Approximate values from a learned model.

ML-r²SCAN+rVV10 gives LaCI [C2/m] an estimated bandgap of 0.00 eV. ML-r²SCANh gives LaLuZn2O5 [C2/c] an E_f of -2.81 eV per atom. ML-r2SCAN gives Ta1 Zn2 [Fd3̄m] an estimated bandgap of 0.00 eV. ML-r²SCAN, quasi-harmonic to first order predicts that indium(III) phosphate [Cmcm] has a mean linear thermal expansion coefficient at 300 K from r2SCAN of 6.5 ×10⁻⁶ K⁻¹. ML-r²SCAN+rVV10 with HSE06 band edges predicts that the Bi(0001)/MgGa₂O₄(001) interface has an Ec − EF at the interface of 1.64 eV. ML-DD-RSH-CAM gives the V_Al defect in Ag8 Al8 Cd15 S32 Sn1 [I4̄] (remark: further charges may be stable) a (0/-1) thermodynamic transition level above the valence band edge of 0.90 eV. ML-r2SCAN predicts that Mg3 Os1 [P4₂/mnm] has an E_f of 0.02 eV per atom. an ML model of the study of adsorption in HSE06+D4 (starting from r²SCAN's structures) gives the (110) face of Ni2 O1 Sn1 [Fm3̄m] an adsorption energy ΔE_O calculated with HSE06+D4 of 1.09 eV. ML-r²SCAN with HSE06 band edges predicts that the P_O defect in calcia [Fm3̄m] (in the growth that favours it most) (remark: further charges may be stable) has an E_form (EF at midgap) of 3.66 eV. ML-HSE06 predicts that amorphous Si70Ti30 oxide (remark: a learned potential made the glass) has an estimated band gap including tail states of 4.84 eV. ML-r2SCAN predicts that the (110) face of Ir1 Li1 O6 Si2 [C2/c] has an IP of 5.79 eV. ML-r²SCAN+rVV10 gives the orthorhombic SiB₃(110)/4H SiC(112̄0) interface (remark: this method failed a lab check) a work of interfacial separation of 3.28 J/m². an ML model of a dielectric-dependent hybrid+SOC gives the interface of SrZrO₃ with AgSbO₃ on PbZr₀.₂₅Sn₀.₇₅O₃(001) (remark: this method failed a lab check) a barrier height for holes going from SrZrO₃ to AgSbO₃ of -1.09 eV. ML-r²SCAN with hybrid band edges predicts that a GaN channel with a Hg₀.₉Al₀.₁O₁.₀₅ dielectric (remark: a learned potential made the glass; this method failed a lab check) has a ΔEc (Hg₀.₉Al₀.₁O₁.₀₅ minus GaN) of -0.62 eV. ML-r²SCAN+rVV10 gives Ba3 P1 Sb2 [P6̄2m] a shear modulus μ of 16.9 GPa. ML-r2SCAN predicts that the Hf_Sn + Sn_Hf antisite pair in C40 HfSn₂ (charge: 0) has a defect formation energy E_form of a closely spaced antisite pair of 2.57 eV.